Estimates, from a fitted model

# ML-estimated band gap [eV]; ML-estimated elastic modulus E [GPa]
Fe0.1Cr1.9S3 0.93 110
La3O4 (I-43d, No. 220) 3.83 110
Rb1.8Tl0.2PtF4 (P4/mmm, No. 123) 2.55 30
Cd0.5Hg0.5S0.5Se0.5 1.08 44
Ba0.71Sr0.29O 4.32 110
La2MnIr0.95Ru0.05O6 0.59 130
Al0.05Ga0.95N 3.43 280
Bi1.84Ir0.16O3 2.36 73
Mg4Bi6Se13 0.63 57
K2GeTe3 1.15 18
Ge0.07O0.99Ba0.93S0.01 3.73 90
Cd0.9Hg0.1Te 1.11 38
Bi0.25La0.75TaO4 3.84 160
ZrAg2Se2Cl2O6 3.16 46
Tl2In6Sn3S14 1.65 52
SrHg3S4 1.93 47
SrSbCuSe3 1.43 51
SrMg2In2Te6 1.57 36
LiCuHgSiSe3.5S0.5 1.58 53
K2YbBi2 (P-3m1, No. 164) 0.17 27
As2MnS4 (Pnma) 1.84 35
In1.2Cu0.8Se2.6 0.97 48
N1.9Pt0.1 4.58 11
YAlSeO2 3.52 150